compound	space group	theory	optical dielectric constant
K5Sb3	I4/m	ML-r2SCAN and r2SCAN+rVV10	7.1
Ca7SiN6	Pbcn	ML-DFT-r2SCAN	5.3
Eu₃AuO₆	#38	ML-HSE06, on the structure from r2SCAN+U	4.6
SbSeO3	Pnma	ML-HSE06, on the structure from r2SCAN+U	4.6